Surrogate-model predictions

[ML-DFT-HSE06] baddeleyite (zirconium dioxide), Ga–W complex (Ga_Zr–W_Zr): binding energy Eb (Ga_Zr^+1 + W_Zr^+2 ⇌ (Ga_Zr-W_Zr)^+3, positive if bound) = 0.05 eV
[ML-predicted DFT-HSE06] gallium antimonide-I, Br–Cr complex (Br_Sb–Cr_i): binding energy Eb (neutral defects, positive if bound) = 0.7 eV
[surrogate DFT-HSE06] argutite (germania), S–Be complex (S_O–Be_i): binding energy Eb (neutral defects, positive if bound) = 0.12 eV
[estimated DFT-HSE06] monoclinic hafnia, B–Sc complex (B_Hf–Sc_Hf): binding energy Eb (B_Hf^-2 + Sc_Hf^-1 ⇌ (B_Hf-Sc_Hf)^-3, positive if bound) = -0.19 eV
[estimated DFT-HSE06] wurtzite ZnO [P63mc], F on O's site next to Sr on Zn's site: binding energy Eb (Fermi level at the conduction band minimum, positive if bound) = 0.28 eV
[ML-estimated DFT-HSE06] wurtzite gallium nitride [P6_3mc], Y–Be complex (Y_Ga–Be_i): binding energy Eb (Fermi level at the conduction band minimum, positive if bound) = 0.37 eV
[ML-predicted DFT-HSE06] rhombohedral perovskite LAO, Ca–Y complex (Ca_La–Y_La): binding energy Eb (Fermi level at the valence band maximum, positive if bound) = 0.14 eV
[surrogate DFT-HSE06] 4H-silicon carbide [P6_3mc], F–C complex (F_C–C_i): binding energy Eb (F_C^+1 + C_i^-2 ⇌ (F_C-C_i)^-1, positive if bound) = 4.81 eV
[ML-DFT-HSE06] CuAu-type GaInAs2, Ge–Mo complex (Ge_In–Mo_Ga), alloy with ordered site occupancy: binding energy Eb (Ge_In^+1 + Mo_Ga^+1 ⇌ (Ge_In-Mo_Ga)^+2, positive if bound) = -0.27 eV
[ML-DFT-HSE06] cubic Sc2O3 [Ia-3], Hf on Sc's site next to Nb on Sc's site: binding energy Eb (Hf_Sc^+1 + Nb_Sc^+1 ⇌ (Hf_Sc-Nb_Sc)^+2, positive if bound) = -0.14 eV
[ML-estimated DFT-HSE06] IGZO [P2/m], Na–W complex (Na_Zn–W_Zn), alloy with ordered site occupancy: binding energy Eb (neutral defects, positive if bound) = 3.07 eV
[ML-DFT-HSE06] diamond cubic silicon [Fd-3m], S–Cr complex (S_Si–Cr_i): binding energy Eb (Fermi level at the conduction band minimum, positive if bound) = 1.4 eV